- Rb$_{2}$PoSe$_{4}$ in P6$_{3}$cm: ML-HSE06 hybrid DFT electronic part of the relative permittivity (ε$_{el}$) 6.42
- TaO(AsO$_{4}$) in C2/c, (22$\bar{1}$) facet, from the bulk band edges: ML-r2SCAN meta-GGA ionization potential (IP) 9.18 eV
- Se$_{2}$S in C2: ML-r2SCAN+rVV10 m$_{e}$* 0.51 m0
- ZnZr$_{2}$Se$_{4}$ in C2/m: ML-r2SCAN meta-GGA ω$_{p}$ 2.59 eV
- 6H-perovskite Ba$_{3}$ZnIr$_{2}$O$_{9}$: ML-r2SCAN meta-GGA bulk modulus K 122 GPa
- CrP in I41md, (103) surface: ML-RPBE adsorption energy of atomic oxygen at the GGA-RPBE level -0.34 eV
- YCo$_{6}$P$_{4}$ in P$\bar{6}$m2: ML-r2SCAN meta-GGA E$_{form}$ -0.70 eV atom⁻¹
- BeAl$_{2}$O$_{4}$(100) (olivine type) covered by Sb(0001): ML-r2SCAN+rVV10 with HSE06 band edges electron injection barrier 5.38 eV
- strontium bromate in C2/c: ML-r2SCAN+rVV10 rigidity modulus 17.7 GPa
- Y2Ti4O11 in C2/c: ML-r2SCAN meta-GGA electronic contribution to the dielectric constant from r2SCAN 4.87
- Sr$_{4}$Eu$_{2}$O$_{7}$ in P2$_{1}$/c: ML-r2SCAN meta-GGA static dielectric constant κ 19.7
- HgCd$_{2}$S$_{3}$ in Cmc2$_{1}$: ML-r2SCAN and r2SCAN+rVV10 static dielectric constant κ 11.4
- NaGa(CN2)2 in P1: ML-HSE06 hybrid DFT predicted energy gap 4.60 eV
- MnZrSe$_{2}$ in R$\bar{3}$m: ML-r2SCAN+rVV10 predicted energy gap 0.00 eV
- OsBe$_{3}$ in I4/mmm: ML-r2SCAN meta-GGA predicted energy gap 0.00 eV
- Mn2Bi2S7 in C2/m, Mn migration by the vacancy mechanism, charge: 2, path: the easiest: ML-r2SCAN+U on a learned potential's paths migration barrier 1.25 eV